Estimates for ideal, clean interfaces

hexagonal ThNi2(0001) on a cubic Nb3Ge(100) substrate
functional: surrogate r2SCAN+rVV10
work of separation: 4.8 J/m²

Pm-3n V3Sb(110) on Fm-3m CaF2(110)
functional: surrogate r2SCAN+rVV10
remark: this method failed a lab check: work of separation
work of separation: 1.6 J/m²

tetragonal Pt2Si(101) on a tetragonal CuAl2(101) substrate
functional: surrogate r2SCAN+rVV10
work of separation: 2.8 J/m²

hexagonal Ru(10-11) on an orthorhombic Fe3C(010) substrate
functional: surrogate r2SCAN+rVV10
work of separation: 5.2 J/m²

monoclinic SrAl4O7(001) on a cubic Ag2O(110) substrate
functional: surrogate r2SCAN+rVV10
work of separation: 1.5 J/m²

hexagonal Zr(0001) on a monoclinic TaSb2(10-1) substrate
functional: surrogate r2SCAN+rVV10
work of separation: 2.6 J/m²

cubic Mg2Si(110) on a tetragonal CuInS2(110) substrate
functional: surrogate r2SCAN+rVV10
work of separation: 1.2 J/m²

cubic VIr3(110) on an orthorhombic GdScO3(100) substrate
functional: surrogate r2SCAN+rVV10
remark: this method failed a lab check: work of separation
work of separation: 2.8 J/m²

cubic Al(100) on a monoclinic La2SiO5(010) substrate
functional: surrogate r2SCAN+rVV10
remark: this method failed a lab check: work of separation
work of separation: 0.9 J/m²

rhombohedral Bi(01-12) on a cubic NaH(100) substrate
functional: surrogate r2SCAN+rVV10
remark: this method failed a lab check: work of separation
work of separation: 0.3 J/m²

I4/mcm Zr2Ni(211) on P6222 NbGe2(10-10)
functional: surrogate r2SCAN+rVV10
work of separation: 3.7 J/m²

trigonal Mg3Nb6O11(01-12) on a cubic CdSe(110) substrate
functional: surrogate r2SCAN+rVV10
work of separation: 1.1 J/m²

cubic HoTe(100) on a cubic PdSb2(100) substrate
functional: surrogate r2SCAN+rVV10
work of separation: 1.1 J/m²

hexagonal Os(10-11) on an orthorhombic CaBr2(110) substrate
functional: surrogate r2SCAN+rVV10
remark: this method failed a lab check: work of separation
work of separation: 0.5 J/m²

cubic ErSb(100) on a trigonal PtS2(0001) substrate
functional: surrogate r2SCAN+rVV10
remark: this method failed a lab check: work of separation
work of separation: 0.7 J/m²

Im-3m W(110) on Fm-3m NbN(100)
functional: surrogate r2SCAN+rVV10
work of separation: 3.7 J/m²

tetragonal NbIr(100) on a tetragonal CdZnTe2(100) [zincblende (110)] substrate
functional: surrogate r2SCAN+rVV10
remark: this method failed a lab check: work of separation
work of separation: 2 J/m²

cubic Th(110) on a cubic LiZn(100) substrate
functional: surrogate r2SCAN+rVV10
work of separation: 1.7 J/m²

TaN(10-11) [P-6m2] on an orthorhombic TlF(001) substrate
functional: surrogate r2SCAN+rVV10
remark: this method failed a lab check: work of separation
work of separation: 2 J/m²

SiO2(101) [I-42d] on a rhombohedral BaGeF6(11-20) substrate
functional: surrogate r2SCAN+rVV10
work of separation: 1 J/m²

orthorhombic NiGe(001) on a cubic Pt(100) substrate
functional: surrogate r2SCAN+rVV10
work of separation: 4.1 J/m²

orthorhombic Ti3B4(001) on a cubic MgPd(110) substrate
functional: surrogate r2SCAN+rVV10
work of separation: 2.6 J/m²

cubic TaN(100) on a trigonal CaI2(0001) substrate
functional: surrogate r2SCAN+rVV10
remark: this method failed a lab check: work of separation
work of separation: 0.3 J/m²

tetragonal Mo5Ge3(110) on a TiSi2(111) [Fddd] substrate
functional: surrogate r2SCAN+rVV10
work of separation: 3.7 J/m²

tetragonal FePd(101) on a cubic LaSb(100) substrate
functional: surrogate r2SCAN+rVV10
work of separation: 2 J/m²

rhombohedral Bi(0001) on a hexagonal NbN(10-10) substrate
functional: surrogate r2SCAN+rVV10
work of separation: 0.6 J/m²

orthorhombic Ta3N5(110) on an orthorhombic InGaN2(010) [wurtzite (10-10)] substrate
functional: surrogate r2SCAN+rVV10
work of separation: 2.5 J/m²

Y(0001) on Na2O(110) (antifluorite structure)
functional: surrogate r2SCAN+rVV10
remark: this method failed a lab check: a work of adhesion's change between two substrates
work of separation: 1.5 J/m²

Al3Sc(111) on SiC(10−10) (4H structure)
functional: surrogate r2SCAN+rVV10
remark: this method failed its lab check
work of separation: 3 J/m²

tetragonal Fe2B(101) on a tetragonal In(101) substrate
functional: surrogate r2SCAN+rVV10
work of separation: 2.1 J/m²

cubic Ca(111) on a cubic Cu3Au(111) substrate
functional: surrogate r2SCAN+rVV10
work of separation: 2.3 J/m²

tetragonal YSi2(001) on a trigonal Ta2C(0001) substrate
functional: surrogate r2SCAN+rVV10
work of separation: 4.4 J/m²